# Machine-learning estimates for real and hypothetical materials (not calculations)

With ML-r²SCAN and PBEsol+U, we obtain for TiWFe₄Al₂ (I4₁/amd) a static dielectric constant ε0 of 51.

With ML-r²SCAN, we obtain for AcY₃Ga₄WO₁₅ (P1̄) a static dielectric constant ε0 of 26.

With ML-r²SCANh, we obtain for Li₂BeB₂O₅ (C2/c) a static dielectric constant ε0 of 5.5.

With ML-r²SCAN and r²SCAN+rVV10, we obtain for ScSbTe₃ (P2₁/m) a static dielectric constant ε0 of 25.

Calculations on barium peroxide (P3̄m1) with ML-r²SCAN+U+rVV10 and HSE06 yield a static dielectric constant ε0 of 14.

Calculations on BeCo2Sb6O12 (R-3m) with ML-r²SCAN+U, with HSE06's ε∞ yield a static dielectric constant ε0 of 11.

With ML-r²SCAN, with HSE06's ε∞, we obtain for Tm3CoO6 (Cmc21) a static dielectric constant ε0 of 15.

With ML-r²SCAN, we obtain for Rb₃AuSn₄ (Pmmn) a static dielectric constant ε0 of 13.

With ML-PBEsol+U, we obtain for MgBe₃Ge₂O₈ (P1̄) a static dielectric constant ε0 of 8.

Calculations on Nd3FeO6 (Cmc21) with ML-r²SCAN+U and HSE06 yield a static dielectric constant ε0 of 14.

Calculations on NdBTeO₆ (P2) with ML-r²SCAN yield a static dielectric constant ε0 of 11.

Calculations on Cu₂CaO₄ (I4₁/a) with ML-r²SCAN yield a static dielectric constant ε0 of 12.

Calculations on FrRb₂PdF₅ (P4/mbm) with ML-r²SCAN yield a static dielectric constant ε0 of 7.

With ML-r²SCAN, we obtain for Ba2SnO4 (P42/ncm) a static dielectric constant ε0 of 17.

With ML-HSE06, we obtain for calcium titanate (R3̄) a static dielectric constant ε0 of 20.

Calculations on Li₂Mg₂Te₅ (C2/c) with ML-r²SCAN yield a static dielectric constant ε0 of 22.

With ML-HSE06, we obtain for Li₂PdC₂ (P3̄m1) a static dielectric constant ε0 of 14.

Calculations on BaCaWF₇ (P2₁) with ML-r²SCAN+U, with HSE06's ε∞ yield a static dielectric constant ε0 of 8.

Calculations on HfH₄ (P2₁/c) with ML-r²SCAN yield a static dielectric constant ε0 of 17.

Calculations on CaMg₃Si₂Bi₂S₁₀ (P4/nnc) with ML-r²SCAN and r²SCAN+rVV10 yield a static dielectric constant ε0 of 13.

With ML-r²SCAN, we obtain for Al₈Si₃C₉ (R3̄) a static dielectric constant ε0 of 16.

Calculations on beryllium selenide (Fm3̄m) with ML-r²SCAN yield a static dielectric constant ε0 of 31.

With ML-r²SCAN, we obtain for CsNaSr₂I₃Cl₃ (P1̄) a static dielectric constant ε0 of 6.2.

Calculations on MgZn₂CoBiO₈ (Pmc2₁) with ML-r²SCAN+U, with HSE06's ε∞ yield a static dielectric constant ε0 of 15.

With ML-r²SCAN, we obtain for LiAlB₄C₄ (P6₃mc) a static dielectric constant ε0 of 12.

Calculations on NaLa3InCu3Te8 (P21) with ML-r²SCAN+rVV10 yield a static dielectric constant ε0 of 18.

With ML-r²SCAN and HSE06, we obtain for Li₆Co₃Ge₃Te₄Se₈ (Pc) a static dielectric constant ε0 of 8.

Calculations on TiZr₂F₁₂ (C2/m) with ML-r²SCAN yield a static dielectric constant ε0 of 11.

With ML-r²SCAN+rVV10, we obtain for BeGaAsTe (R3m) a static dielectric constant ε0 of 11.

Calculations on Sc₄AlB₃O₁₂ (Pnma) with ML-r²SCAN and r²SCAN+rVV10 yield a static dielectric constant ε0 of 12.

Calculations on Sr₅Al₁₀Si₂Ge₃N₂₀ (Pna2₁) with ML-r²SCANh yield a static dielectric constant ε0 of 12.

With ML-r²SCAN and HSE06, we obtain for ScMg₂Cr₃S₈ (R3̄m) a static dielectric constant ε0 of 10.